Estimates from a network trained on simulations (not calculations)

With ML-r2SCAN+rVV10, we obtain for BaSrHg2Zn2P4 in P21/m a rigidity modulus of 32 GPa.
With ML-r2SCAN+rVV10, we obtain for EuGeSeS2 in P63/mmc a mh of 14 m_0.
With ML-DFT (r2SCAN), we obtain for BaAg2CuF6 in P21/c an electron band mass of 17 m_0.
Calculations on V2Ga5/Ge(110) with ML-r2SCAN with HSE06 band edges (remark: this method failed a lab check) yield an n-SBH of 0.6 eV.
Calculations on the (01-12) surface of Cs2NaInF6 in R-3m (from the bulk band edges) with ML-hybrid DFT (HSE06) yield a VBM depth below vacuum of 8.3 eV.
With ML-r2SCAN+rVV10, we obtain for Sr3LaAsTe2O in R3m a compression modulus of 49 GPa.
Calculations on Pt8ReO4(VO4)(SO4)6 in P-4 with ML-GW (G0W0@HSE06) yield a predicted energy gap of 2.6 eV.
Calculations on amorphous B57La43 oxynitride with 47% N with ML-r2SCAN+rVV10 (remark: a learned potential made the glass) yield an elastic modulus (E) of 74 GPa.
Calculations on the β-Al0.75In0.5Ga0.75O3/β-Al0.25In0.5Ga1.25O3 interface, coherently strained to (−201)-oriented β-AlIn0.5Ga0.5O3 with an ML model of a dielectric-dependent hybrid with spin–orbit coupling (remark: this method failed a lab check) yield a CBO (β-Al0.25In0.5Ga1.25O3 relative to β-Al0.75In0.5Ga0.75O3) of -0.2 eV.
With ML-DFT (r2SCAN), we obtain for amorphous Fe76Zr17Al7 (remark: a learned potential made the glass) an E_form of 0.0 eV atom⁻¹.
With ML-r2SCAN+rVV10 with HSE06 band edges, we obtain for Ru(0001) on TiO2(110) (rutile structure) an n-SBH of 0.5 eV.
Calculations on amorphous Fe73W19B8 with ML-DFT (r2SCAN) (remark: a learned potential made the glass) yield an E_form of 0.2 eV atom⁻¹.